A fitted model's guesses (not calculations):

## Fm-3m ThP(100) on R-3m RbYS2(10-14)
ML-r2SCAN+rVV10 results
interface dipole (ID): 0.53 eV

## barium indium arsenide BaIn2As2 (P2_1/c, #14), (100) slab
ML-r2SCAN+rVV10 results
predicted electronic band gap of the surface: 1.02 eV

## ordered Hg0.75Zn0.25Te (P-43m, #215)
ML-r2SCAN shifted to the HSE06 gap + spin-orbit coupling results
predicted offset of the absorption onset above the band gap: 0.071 eV

## MgAs2TeS8 (R-3)
ML-r2SCAN results
predicted lowest direct bandgap: 1.42 eV

## ordered AlIn2.5Ga1.5Fe9Ir6 (P-1, #2)
ML-r2SCAN results
longitudinal wave velocity: 4.69 km/s

## Ca2AlHgGeP3 (P1, #1)
ML-r2SCAN+rVV10 results
predicted derivative of the band gap with respect to ln V: 1.14 eV

## titanium manganese silver sulfide Ti4MnAgS10 (P-6, #174)
ML-r2SCAN results
absorptive part of the interband relative permittivity at 3 eV: 7.69

## AgGaTe2 (P-4m2)
ML-HSE06 results
sub-gap reflectivity R: 0.258

## indium niobium telluride InNb3Te3 (P2_1/m, #11), point defect v_Nb (q = 0), Nb-rich
ML-r2SCAN results
unrelaxed defect formation energy: 1.79 eV

## GaN/In0.125Al0.8125Ga0.0625N heterojunction, pseudomorphic on Al0.1875Ga0.8125N(10−10)
ML-HSE06 + spin-orbit coupling results
predicted band gap E_g of the second layer: 4.22 eV

## Sr2HBr2F (P-1)
ML-r2SCAN + spin-orbit coupling results
valence-band spin splitting Δ_v: 0.00 meV

## Cd2Ge3O8 (C2/m, #12), absolute temperature 300 K
ML-r2SCAN results
median τ_ph (heat carriers): 16.8 ps

## AuLiCdSiSe4 (I-4, #82)
ML-r2SCAN results
sub-gap reflectivity R: 0.203

## SrCaLa2Lu2S8 (P-1)
ML-r2SCAN+rVV10 results
predicted slope of the minimum direct gap vs. ln(V/V_0): 2.53 eV

## Pnma GeS(100) on P42/mnm GeO2(110)
ML-r2SCAN+rVV10 results
interface dipole (ID): -0.91 eV

## Ca6Zn6InAu (P-1)
ML-r2SCAN results
worst-axis ρ_0λ: 28.1 ×10⁻¹⁶ Ω m²